These calculated values have been blurred a little, so none is exact

1. 4H-SiC, Si_C-H_i complex: approximate HSE06 binding energy with the Fermi level at the valence band's top -0.27 eV